Surrogate-model predictions

At the ML-predicted r²SCAN+rVV10 level, a P-3m1 MgBe2N2 (0001)/Cm ScAl3N4 (010) [wurtzite (11-20)] junction shows a work of interfacial separation of 1.7 J m⁻².

According to ML-predicted r²SCAN+rVV10, a Pm-3m TaIr3 (111)/Fm-3m Au (100) junction has a work of interfacial separation of 3.4 J m⁻².

At the ML-predicted r²SCAN+rVV10 level, a Pm-3m ScPd3 (100)/I4/mcm Hf2Si (001) junction shows a work of interfacial separation of 4.8 J m⁻².

According to ML-predicted r²SCAN+rVV10, a P6_3/mmc Lu (0001)/F-43m InP (110) junction (remark: this method failed a lab check: work of separation) has a work of interfacial separation of 2.4 J m⁻².

At the ML-predicted r²SCAN+rVV10 level, a C2/c NdNbO4 (22-1)/Fm-3m Mg2Si (111) junction shows a work of interfacial separation of 1 J m⁻².

According to ML-predicted r²SCAN+rVV10, a P6_3/mmc Ti3Al (0001)/P6_222 NbSi2 (0001) junction has a work of interfacial separation of 4.7 J m⁻².

According to ML-predicted r²SCAN+rVV10, a P6_3/mmc Be (10-10)/Pm-3m TiRu (111) junction has a work of interfacial separation of 5.2 J m⁻².

At the ML-predicted r²SCAN+rVV10 level, a Pmmn TaNi3 (100)/Fm-3m Cu (110) junction shows a work of interfacial separation of 3.6 J m⁻².

According to ML-predicted r²SCAN+rVV10, a Fm-3m Ca (110)/I4/m Zr5Te4 (110) junction has a work of interfacial separation of 1.1 J m⁻².

At the ML-predicted r²SCAN+rVV10 level, a P-3m1 TiTe2 (0001)/Pm-3m MgPd (110) junction shows a work of interfacial separation of 1.2 J m⁻².

At the ML-predicted r²SCAN+rVV10 level, Fddd TiSi2(010) on C2/c Y2SiO5(11-1) (remark: this method failed a lab check: work of separation) shows a work of interfacial separation of 1.2 J m⁻².

According to ML-predicted r²SCAN+rVV10, Mg(0001) on NaF(110) (rock salt structure) (remark: this method failed a lab check: a work of adhesion's change between two substrates) has a work of separation (WoS) of 0.5 J m⁻².

At the ML-predicted r²SCAN+rVV10 level, a P6_3/mmc C (0001)/Pmc2_1 AlGaN2 (010) [wurtzite (10-10)] junction (remark: this method failed a lab check: work of separation) shows a work of interfacial separation of 0.4 J m⁻².

At the ML-predicted r²SCAN+rVV10 level, P-62m TaN(10-11) on R-3c InF3(10-11) (remark: this method failed a lab check: work of separation) shows a work of interfacial separation of 2.5 J m⁻².

At the ML-predicted r²SCAN+rVV10 level, Fm-3m Au(110) on Pm-3m NiAl(111) shows a work of interfacial separation of 3.2 J m⁻².

According to ML-predicted r²SCAN+rVV10, a R3m CsGeI3 (11-20)/Fd-3m ZnRh2O4 (110) junction has a work of interfacial separation of 1.9 J m⁻².